Estimated by a model fitted to DFT

Task: estimate the estimated r2SCAN+rVV10 result for a cubic boron nitride (111)B/rhombohedral boron subphosphide (01-12) junction.
Answer: W_sep 2.43 J m⁻²

Q: What does estimated r2SCAN+rVV10 give for Pnma BaH2(001) on Fd-3m Ge(111)?
A: The W_sep is 1.34 J m⁻².

Q: What does estimated r2SCAN+rVV10 give for an orthorhombic Pd₂B(010)/trigonal tantalum hemicarbide (01-11) junction?
A: The W_sep is 3.16 J m⁻².

Task: estimate the estimated r2SCAN+rVV10 result for P63/mmc Mg(10-10) on I41/amd Sn(101).
Answer: W_sep 1.33 J m⁻²

Task: estimate the estimated r2SCAN+rVV10 result for a cubic diiridium phosphide (110)/rhombohedral KHoS₂(10-14) junction (remark: this method failed a lab check: work of separation).
Answer: W_sep 1.4 J m⁻²

Task: estimate the estimated r2SCAN+rVV10 result for Pbcm PbO(100) on P42/mnm TiO2(101).
Answer: W_sep 0.38 J m⁻²

Task: estimate the estimated r2SCAN+rVV10 result for a hexagonal La₁₀Si₈O₃(10-10)/tetragonal platinum manganese (101) junction.
Answer: W_sep 2.49 J m⁻²

Task: estimate the estimated r2SCAN+rVV10 result for F-43m BP(111)B on P-3m1 MgO2H2(0001).
Answer: W_sep 0.44 J m⁻²

Task: estimate the estimated r2SCAN+rVV10 result for P2/c GdTaO4(001) on Pbca HfO2(010).
Answer: W_sep 3.05 J m⁻²

Task: estimate the estimated r2SCAN+rVV10 result for a cubic iron(100)/cubic titanium nickel tin (100) junction (remark: this method failed a lab check: work of separation).
Answer: W_sep 3.15 J m⁻²

Q: What does estimated r2SCAN+rVV10 give for a tetragonal cobalt distannide (110)/titanium dioxide (101) (P4₂/mnm) junction (remark: this method failed a lab check: work of separation)?
A: The W_sep is 0.94 J m⁻².

Q: What does estimated r2SCAN+rVV10 give for P4/nmm TaMoN(001) on Pmn21 AgCd2GaS4(100) (remark: this method failed a lab check: work of separation)?
A: The W_sep is 1.16 J m⁻².

Q: What does estimated r2SCAN+rVV10 give for a cubic cuprous oxide (111)/indium monoselenide (0001) (P6₃/mmc) junction?
A: The W_sep is 0.61 J m⁻².

Task: estimate the estimated r2SCAN+rVV10 result for the rhodium(001)/nickel monosilicide (111) (MnP structure) interface (remark: this method has passed no lab check, and failed one on pairs that react).
Answer: W_sep 4.57 J m⁻²

Task: estimate the estimated r2SCAN+rVV10 result for a hexagonal NbAu₂(10-10)/orthorhombic Li₂PdO₂(011) junction (remark: this method failed a lab check: work of separation).
Answer: W_sep 2.99 J m⁻²

Q: What does estimated r2SCAN+rVV10 give for a hexagonal copper aluminum oxide (11-20)/trigonal germanium dioxide (10-10) junction?
A: The W_sep is 2.21 J m⁻².

Q: What does estimated r2SCAN+rVV10 give for P-3m1 Er2O2Se(01-11) on Fm-3m SrO(100)?
A: The W_sep is 0.78 J m⁻².

Task: estimate the estimated r2SCAN+rVV10 result for a trigonal silver subfluoride (01-11)/tetragonal InGaP₂(100) [zincblende (110)] junction (remark: this method failed a lab check: work of separation).
Answer: W_sep 1.09 J m⁻²

Task: estimate the estimated r2SCAN+rVV10 result for an orthorhombic calcium stannate (001)/cubic silicon(100) junction.
Answer: W_sep 2.42 J m⁻²

Q: What does estimated r2SCAN+rVV10 give for a hexagonal LaCu₂(0001)/cubic thorium mononitride (111) junction?
A: The W_sep is 2.84 J m⁻².

Task: estimate the estimated r2SCAN+rVV10 result for Pnnm CaBr2(100) on Pnma SrZnO2(101).
Answer: W_sep 0.33 J m⁻²

Q: What does estimated r2SCAN+rVV10 give for an orthorhombic SrGd₂O₄(001)/rhombohedral indium monoselenide (0001) junction?
A: The W_sep is 0.35 J m⁻².

Q: What does estimated r2SCAN+rVV10 give for a cubic yttrium dodecaboride (111)/cubic gold(111) junction?
A: The W_sep is 2.49 J m⁻².

Q: What does estimated r2SCAN+rVV10 give for an orthorhombic Sr₃SiO(010)/monoclinic indium niobate (010) junction?
A: The W_sep is 1.51 J m⁻².